# Learned estimates of DFT results for possibly hypothetical materials (not first-principles results)

Q: What does an ML model of a dielectric-dependent hybrid + spin-orbit coupling give for the KTa0.25Nb0.75O3/PbTiO3 interface, strained to SrTiO3 (001) (remark: this method failed a lab check)?
A: The electron barrier from the first layer into the second is 0.48 eV.

Q: What does ML-r2SCAN meta-GGA give for La2MgZrO6 (space group R-3)?
A: The estimated band gap is 4.79 eV.

Task: estimate the ML-r2SCAN meta-GGA result for LaPt5Al2 (space group I4/mmm).
Answer: estimated band gap 0.00 eV

Task: estimate the ML model of the study of a defect (r2SCAN, against HSE06's band edges) result for a H interstitial defect (H_i) in Ga2AsP (space group I-42d) (remark: further charges may be stable).
Answer: defect's formation energy in mid-gap, under the growth that favours it 2.23 eV

Q: What does ML-r2SCAN+rVV10 give for R-3m Bi4Se3(0001) on P4/mmm FePt(100) (remark: this method failed a lab check)?
A: The work of separation is 2.08 J/m².

Q: What does ML-r2SCAN+rVV10 give for amorphous Si46Al20Ba19Zn15 oxide (remark: a learned potential made the glass)?
A: The density is 3.50 g/cm³.

Task: estimate the ML-optB86b-vdW result for Cs5Ag5ZnAs4 (space group P2/m).
Answer: estimated band gap 1.10 eV

Task: estimate the ML-HSE06 hybrid DFT result for a Nb-for-Zr substitution (Nb_Zr) in ZrO2 (space group Pca21) (remark: further charges may be stable).
Answer: transition level above valence band (+1/0) 3.72 eV

Q: What does ML-HSE06 hybrid DFT give for Nb on Ti's site in TiPbO3 (space group P21/m) (remark: further charges may be stable)?
A: The transition level above valence band (0/-1) is 3.51 eV.

Task: estimate the ML-r2SCAN+U and HSE06 result for Sr3Fe2Ge4O14 (space group Ama2).
Answer: static permittivity 11.4

Task: estimate the ML model of the study of adsorption in HSE06+D4 (starting from r2SCAN's structures) result for Ni5Au (201) (space group Cmmm).
Answer: adsorption energy of C by HSE06+D4 2.08 eV

Q: What does ML-r2SCAN+rVV10 give for VCu4Ag2Te2As2S8 (010) (space group P-1)?
A: The surface energy is 0.39 J/m2.

Task: estimate the ML-r2SCAN with HSE06 band edges result for Y5Ge3 on Si(001) (remark: this method failed a lab check).
Answer: electron barrier 0.13 eV

Task: estimate the ML-r2SCAN with HSE06 band edges result for Cr3Ge on GaSb(001) (remark: this method failed a lab check).
Answer: electron barrier 0.46 eV

Task: estimate the ML-HSE06 hybrid DFT result for Sc3Ge2SbTe8 (221) (space group C2/m) (from the bulk band edges).
Answer: ionization energy 5.11 eV

Task: estimate the ML model of a learned potential result for a-Te-Sb-Ge-Ga (10 at.% Sb, 6 at.% Ge and 5 at.% Ga, balance Te).
Answer: density 5.74 g/cm³